## Na0.5Ag0.5NbO3/K0.5Ag0.5NbO3 on Sr0.5Pb0.5TiO3(001)
an ML model of a dielectric-dependent hybrid + spin-orbit coupling results
remark: this method failed a lab check
VBO (Na₀.₅Ag₀.₅NbO₃ − K₀.₅Ag₀.₅NbO₃): 0.21 eV

## β-Al1.5Ga0.5O3/β-Ga2O3 on β-Ga2O3(−201)
an ML model of a dielectric-dependent hybrid + spin-orbit coupling results
remark: this method failed a lab check
VBO (β-Al₁.₅Ga₀.₅O₃ − β-Ga₂O₃): -0.35 eV

## BaTi₀.₅Sn₀.₅O₃/Pb₀.₅Ca₀.₅ZrO₃ on BiInO₃(001)
an ML model of a dielectric-dependent hybrid + spin-orbit coupling results
remark: this method failed a lab check
VBO (BaSn₀.₅Ti₀.₅O₃ − Ca₀.₅Pb₀.₅ZrO₃): -1.09 eV

## β-AlGaO₃/β-AlGa₀.₅In₀.₅O₃ on β-In₀.₂₅Ga₁.₇₅O₃(010)
an ML model of a dielectric-dependent hybrid + spin-orbit coupling results
remark: this method failed a lab check
VBO (β-AlGaO₃ − β-AlIn₀.₅Ga₀.₅O₃): 0.08 eV

## SrTi₀.₅Sn₀.₅O₃/K₀.₅Ag₀.₅Ta₀.₂₅Nb₀.₇₅O₃ on K₀.₅Ag₀.₅TaO₃(001)
an ML model of a dielectric-dependent hybrid + spin-orbit coupling results
remark: this method failed a lab check
VBO (SrSn₀.₅Ti₀.₅O₃ − K₀.₅Ag₀.₅Ta₀.₂₅Nb₀.₇₅O₃): -0.62 eV

## SrGe₀.₅Hf₀.₅O₃/lead hafnate on Y₀.₅Bi₀.₅ScO₃(001)
an ML model of a dielectric-dependent hybrid + spin-orbit coupling results
remark: this method failed a lab check
VBO (SrHf₀.₅Ge₀.₅O₃ − PbHfO₃): -1.27 eV

## potassium niobate/silver niobate on AgTaO₃(001)
an ML model of a dielectric-dependent hybrid + spin-orbit coupling results
remark: this method failed a lab check
VBO (KNbO₃ − AgNbO₃): -0.78 eV

## LaY₀.₅Ga₀.₅O₃/LaSc₀.₇₅Al₀.₂₅O₃ on SrHfO₃(001)
an ML model of a dielectric-dependent hybrid + spin-orbit coupling results
remark: this method failed a lab check
VBO (LaGa₀.₅Y₀.₅O₃ − LaAl₀.₂₅Sc₀.₇₅O₃): -0.07 eV

## β-Al₁.₂₅In₀.₅Ga₀.₂₅O₃/β-In₀.₂₅Al₀.₇₅GaO₃ on β-Al₀.₅Ga₁.₅O₃(001)
an ML model of a dielectric-dependent hybrid + spin-orbit coupling results
remark: this method failed a lab check
VBO (β-Al₁.₂₅In₀.₅Ga₀.₂₅O₃ − β-Al₀.₇₅In₀.₂₅GaO₃): -0.04 eV

## β-Al₀.₂₅In₀.₅Ga₁.₂₅O₃/β-Ga₀.₇₅Al₁.₂₅O₃ on β-Al₀.₅In₀.₅GaO₃(−201)
an ML model of a dielectric-dependent hybrid + spin-orbit coupling results
remark: this method failed a lab check
VBO (β-Al₀.₂₅In₀.₅Ga₁.₂₅O₃ − β-Al₁.₂₅Ga₀.₇₅O₃): 0.49 eV

## Na₀.₅K₀.₅TaO₃/Ca₀.₅Sr₀.₅ZrO₃ on Ba₀.₅Pb₀.₅Hf₀.₇₅Sn₀.₂₅O₃(001)
an ML model of a dielectric-dependent hybrid + spin-orbit coupling results
remark: this method failed a lab check
VBO (K₀.₅Na₀.₅TaO₃ − Sr₀.₅Ca₀.₅ZrO₃): 0.56 eV

## lead titanate/CaSn₀.₇₅Hf₀.₂₅O₃ on PbSn₀.₇₅Ti₀.₂₅O₃(001)
an ML model of a dielectric-dependent hybrid + spin-orbit coupling results
remark: this method failed a lab check
VBO (PbTiO₃ − CaHf₀.₂₅Sn₀.₇₅O₃): 1.73 eV

## Na₀.₅K₀.₅SbO₃/Sr₀.₅Ba₀.₅TiO₃ on BaTiO₃(001)
an ML model of a dielectric-dependent hybrid + spin-orbit coupling results
remark: this method failed a lab check
VBO (K₀.₅Na₀.₅SbO₃ − Ba₀.₅Sr₀.₅TiO₃): -0.78 eV

## SrGe₀.₂₅Zr₀.₇₅O₃/sodium niobate on PrScO₃(001)
an ML model of a dielectric-dependent hybrid + spin-orbit coupling results
remark: this method failed a lab check
VBO (SrZr₀.₇₅Ge₀.₂₅O₃ − NaNbO₃): -0.58 eV

## Ca0.5Pb0.5Zr0.75Ti0.25O3/NaSbO3 on KTaO3(001)
an ML model of a dielectric-dependent hybrid + spin-orbit coupling results
remark: this method failed a lab check
VBO (Ca₀.₅Pb₀.₅Zr₀.₇₅Ti₀.₂₅O₃ − NaSbO₃): 1.75 eV

## lanthanum gallate/sodium antimonate on AgNbO₃(001)
an ML model of a dielectric-dependent hybrid + spin-orbit coupling results
remark: this method failed a lab check
VBO (LaGaO₃ − NaSbO₃): 0.64 eV

## β-Ga₂O₃/β-Ga₀.₇₅Al₁.₂₅O₃ on β-Al₁.₅Ga₀.₅O₃(−201)
an ML model of a dielectric-dependent hybrid + spin-orbit coupling results
remark: this method failed a lab check
VBO (β-Ga₂O₃ − β-Al₁.₂₅Ga₀.₇₅O₃): 0.32 eV

## Sr0.5Pb0.5HfO3/PbHfO3 on BaSnO3(001)
an ML model of a dielectric-dependent hybrid + spin-orbit coupling results
remark: this method failed a lab check
VBO (Sr₀.₅Pb₀.₅HfO₃ − PbHfO₃): 0.01 eV

## LaInO3/SrTiO3 on SrTiO3(001)
an ML model of a dielectric-dependent hybrid + spin-orbit coupling results
remark: this method failed a lab check
VBO (LaInO₃ − SrTiO₃): 0.00 eV

## β-Al0.75In0.25GaO3/β-Al1.5In0.5O3 on β-Ga2O3(010)
an ML model of a dielectric-dependent hybrid + spin-orbit coupling results
remark: this method failed a lab check
VBO (β-Al₀.₇₅In₀.₂₅GaO₃ − β-Al₁.₅In₀.₅O₃): 0.25 eV

## LaSc₀.₂₅Al₀.₇₅O₃/lanthanum aluminate on LaAl₀.₇₅Ga₀.₂₅O₃(001)
an ML model of a dielectric-dependent hybrid + spin-orbit coupling results
remark: this method failed a lab check
VBO (LaAl₀.₇₅Sc₀.₂₅O₃ − LaAlO₃): 0.04 eV

## β-AlGa₀.₅In₀.₅O₃/β-Ga₁.₂₅Al₀.₇₅O₃ on β-Al₀.₅Ga₁.₅O₃(001)
an ML model of a dielectric-dependent hybrid + spin-orbit coupling results
remark: this method failed a lab check
VBO (β-AlIn₀.₅Ga₀.₅O₃ − β-Al₀.₇₅Ga₁.₂₅O₃): 0.18 eV

## β-Ga₀.₇₅Al₁.₂₅O₃/β-Al₀.₂₅In₀.₅Ga₁.₂₅O₃ on β-Al₀.₇₅In₀.₅Ga₀.₇₅O₃(010)
an ML model of a dielectric-dependent hybrid + spin-orbit coupling results
remark: this method failed a lab check
VBO (β-Al₁.₂₅Ga₀.₇₅O₃ − β-Al₀.₂₅In₀.₅Ga₁.₂₅O₃): -0.16 eV

## Na₀.₅K₀.₅SbO₃/strontium stannate on SrZr₀.₅Hf₀.₅O₃(001)
an ML model of a dielectric-dependent hybrid + spin-orbit coupling results
remark: this method failed a lab check
VBO (K₀.₅Na₀.₅SbO₃ − SrSnO₃): 0.34 eV